Calculated results with some random noise added

{"formula": "gallium arsenide (GaAs)", "case": "(V_Ga–Mg_Ga) defect complex", "xc": "approximate HSE06", "remark": "Mg_Ga–v_Ga can rearrange into a lower defect; v_Ga can rearrange into a lower defect", "E_bind (positive if bound) for Mg_Ga^- + V_Ga^3- → (Mg_Ga–V_Ga)^4- [eV]": -1.03}
{"formula": "rutile SnO2", "sg": "P42/mnm", "case": "Al on Sn's site next to Al on Sn's site", "xc": "approximate HSE06", "transition level ε(-/2-) measured from the VBM [eV]": 1.63}